Surrogate-model predictions for materials that may not exist (not simulated directly).

Calculations on amorphous TaO1.276N0.816 with ML-r²SCAN with HSE06's shift (remark: a learned potential made the glass; this method failed a lab check) yield a predicted optical band gap (Tauc) of 3.30 eV.
With an ML model of the study of a defect (r²SCAN, against HSE06's band edges, with one trapped carrier's self-interaction removed), we obtain for Al incorporated on the Ge sublattice in GeMg2S4 (Pnma) (remark: further charges may be stable) a defect formation energy at mid-gap under the most favorable growth conditions of 0.07 eV.
With ML-r²SCAN+rVV10 with HSE06 band edges, we obtain for 3C-Ag(110) on chalcopyrite CuBS2(103) (remark: this method failed a lab check) an Ec − EF at the interface of 1.42 eV.
Calculations on amorphous Ga90Al6Co4 oxide with ML-r²SCAN+rVV10 (remark: a learned potential made the glass) yield a formation energy E_f of -2.08 eV per atom.
With ML-r²SCAN+rVV10, we obtain for Fr2InKSb2 (Ibam) a conduction-band effective mass of 0.28 m₀.
Calculations on AsP3Th3 (R-3) with ML-DFT (r2SCAN) yield an ε∞ (r2SCAN) of 14.3.
With an ML model of the study of adsorption in HSE06+D4 (starting from r²SCAN's structures), we obtain for the (001) facet of Al3Fe4 (I4/mmm) an energy change on hydrogen adsorption using the HSE06 hybrid functional with Grimme's D4 dispersion of -0.26 eV.
With ML-r²SCAN+rVV10 with HSE06 band edges, we obtain for the trigonal MgO2H2(0001)/monoclinic Ga4GeO8(001) interface an Ev(MgO2H2) - Ev(Ga4GeO8) of 2.19 eV.
With ML-DFT (r2SCAN), we obtain for Pr5Ta2Nb (Fmm2) (remark: 4f levels left out) a predicted Eg of 0.00 eV.
With ML-hybrid DFT (HSE06), we obtain for amorphous Ge25Sb10Te59S6 (remark: a learned potential made the glass) a predicted electronic gap not counting tail states of 1.30 eV.
Calculations on an Au-on-Zn antisite defect in Au2SiTe4Zn (I-42m) (defect formation energy minimized over growth conditions) with ML-r²SCAN+rVV10 with HSE06 band edges (remark: further charges may be stable) yield a ΔHf (EF = E_VBM + Eg/2) of 0.16 eV.
With ML-hybrid DFT (HSE06), we obtain for CrGe2NaO6 (C2/c) a predicted Eg of 4.40 eV.
With ML-r²SCAN+U, we obtain for CoF28Mo3Ti3Tl (C2/c) a conduction-band effective mass of 28 m₀.
Calculations on the (20-1) facet of BaGa8O16Sr3 (P21/m) (from the bulk band edges) with ML-hybrid DFT (HSE06) yield an IP of 7.01 eV.
Calculations on the (0001) facet of Ir4Mg2Pt (R-3m) with ML-DFT (PBEsol) yield a workfunction of 4.65 eV.
With ML-r²SCAN+rVV10, we obtain for the orthorhombic PdGe(111)/hexagonal Ru(10-10) interface (remark: this method failed a lab check) a work of interfacial separation of 3.86 J m-2.
Calculations on GaPSe (C2/m) (T/K = 300) with ML-r²SCAN+rVV10 yield a phonon thermal conductivity of the isotopically pure crystal of 11.1 W/mK.
With ML-DFT (r2SCAN), we obtain for the (100) facet of GaIn2Ta5 (I4/mcm) an E_ads(Cl) from r2SCAN of -2.75 eV.
With ML-r²SCAN+rVV10, we obtain for a two-layer NbFeTe3 slab (remark: this method failed a lab check) an interlayer separation energy of 0.336 J m-2.
Calculations on MgTh2Sb3 (Immm) with ML-DFT (r2SCAN) yield a predicted Eg of 0.00 eV.
With ML-DFT (r2SCAN), we obtain for Au and Ag on each other's sites in AuAg4 (Ccce) (charge: 0) an antisite pair formation energy (nearby sites) of 0.11 eV.
With an ML model of a dielectric-dependent hybrid with spin–orbit coupling, we obtain for the PbZrxTi1−xO3 (x = 0.5)/LaxBi1−xScO3 (x = 0.5) heterojunction on KNbO3(001) (remark: this method failed a lab check) an Ev(PbZr0.5Ti0.5O3) - Ev(La0.5Bi0.5ScO3) of 0.11 eV.
With ML-DFT (r2SCAN), we obtain for the Sn–Sr antisite pair in S3SeSnSr3 (P-1) (charge: 0) an antisite pair formation energy (nearby sites) of 1.47 eV.
Calculations on amorphous 72.6SiO2·21.7Ta2O5·5.7Al2O3 with an ML model of a learned potential yield a mass density of 3.83 g cm⁻³.